At the ML-r2SCAN level, Li4C4As (space group P2_1/m, no. 11) shows a predicted band gap of 0.00 eV.

At the ML-r2SCAN+rVV10 with HSE06 band edges level, LaCuO2(01-12) contacted by Nb4N5(001) (remark: this method failed a lab check) shows an electron barrier of 1.00 eV.